Surrogate-model predictions for materials that may not exist

## KErO2 (space group R-3m), substitutional N impurity at the O site (N(O))
ML-hybrid DFT (HSE06) results
remark: further charges may be stable; 4f levels left out
transition level ε(−1/0) measured from the VBM: 2.48 eV

## tantalum carbide (100)/1L WSi2N4
ML-r2SCAN+rVV10 results
work per unit area to rigidly separate the interface: 0.44 J/m²

## Hf3Cu (space group Pm-3n), (211) facet
ML-DFT (r2SCAN) results
surface energy: 1.86 J/m²

## SrBPaO5 (space group P31)
ML-DD-RSH-CAM with spin-orbit coupling results
predicted electronic band gap: 6.63 eV

## Ba3HC (space group P-1)
ML-DFT (r2SCAN) results
predicted electronic band gap: 0.00 eV

## SrAu4Ge3 (space group P4/mmm)
ML-DFT (r2SCAN) results
predicted electronic band gap: 0.00 eV

## Ca6Bi2AsP (space group P21/c), Se on P's site
ML-DD-RSH-CAM results
remark: further charges may be stable
transition level ε(0/+1) measured from the VBM: 1.52 eV

## CaLaMgAl2Si3O12(OK) (space group P21/m)
ML-DFT (r2SCAN) results
effective hole mass: 8.8 m_0

## amorphous Si0.67Hf0.27La0.06O1.222N0.499
ML-r2SCAN+rVV10 results
remark: a learned potential made the glass
density: 4.75 g cm⁻³

## FeGeN2 (space group I-42d), (100) facet
ML-r2SCAN+rVV10 results
surface energy: 1.98 J/m²

## SrPbCdO4 (space group P2/m), (110) surface
ML-r2SCAN+U results
surface energy: 0.80 J/m²

## Nb2Mo2MnZnAlSi (space group P4/mbm)
ML-DFT (r2SCAN) results
rigidity modulus: 102 GPa

## Ac2Se2S (space group R3m), Pb on Ac's site
ML-r2SCAN+rVV10 with HSE06 band edges results
remark: further charges may be stable
transition level ε(−1/0) measured from the VBM: 0.65 eV

## In12Co5O (space group Immm)
ML-DFT (r2SCAN) results
ħω_p: 2.29 eV

## Ba4Ga4GeSe12 (space group Cm)
ML-r2SCAN+rVV10 results
effective hole mass: 1.57 m_0

## Ba2PtSn3 (space group Pmm2)
ML-DFT-PBEsol results
predicted electronic band gap: 0.00 eV